Surrogate-model predictions

crystal, symmetry, case, theory, remark, result
elemental silicon, -, O in an interstitial position complexed with vanadium in an interstitial position, estimated HSE06, shallow levels aren't counted, (0/+1) level relative to the valence band maximum 1.1 eV
hexagonal La2O3, P-3m1, C_i defect immediately neighbouring Mn at an interstitial site, ML-estimated HSE06, shallow levels aren't counted, +8/+7 level relative to the VBM 0.85 eV
bulk 2H-MoS2, -, one Hf atom in place of a host Mo atom and the S monovacancy side by side, ML-estimated HSE06, shallow levels aren't counted, ε(-1/-2) above the valence band maximum 0.69 eV
β-Ga2O3, -, single Sc atom replacing Ga and an interstitial O atom side by side, surrogate HSE06, shallow levels aren't counted, position of the +1/0 level above the VBM 1.38 eV
4H-SiC, -, complex of the Mg_Si substitutional defect and substitutional As on the Si site at nearest-neighbour separation, ML-HSE06, shallow levels aren't counted, "+1/0 level, VBM-referenced 0.31 eV"
HfZrO4, Pc, "interstitial C next to the H interstitial, an ordered alloy", ML-HSE06, shallow levels aren't counted, ε(+3/+1) above the valence band maximum 2.84 eV
rock-salt MgO, -, C at an interstitial site with the F_O substitutional defect as its nearest neighbour, estimated HSE06, shallow levels aren't counted, transition level above valence band (+3/+2) 1.94 eV
monoclinic HfO2, P21/c, phosphorus at an oxygen site paired with a copper atom at an interstitial site, ML-estimated HSE06, shallow levels aren't counted, +7/+6 ionization level above the VBM 1.22 eV
fluorite CaF2, -, nearest-neighbor pair of Re substituting for Ca and a P atom occupying a F site, ML-predicted HSE06, shallow levels aren't counted, ε(+3/+2) above the valence band maximum 2.91 eV
c-In2O3, -, Mo-on-In substitution paired with O at a site normally held by In at nearest-neighbour distance, surrogate HSE06, shallow levels aren't counted, (+1/0) level measured from the valence band maximum 2.43 eV
BN, F-43m, complex of Zr on the B sublattice and a single As atom replacing N at nearest-neighbour separation, ML-estimated HSE06, shallow levels aren't counted, energy of the 0/-1 transition above the valence band top 4.69 eV
wurtzite AlN, P63mc, Cl on N's site next to W on Al's site, ML-HSE06, shallow levels aren't counted, (+5/+4) level measured from the valence band maximum 0.75 eV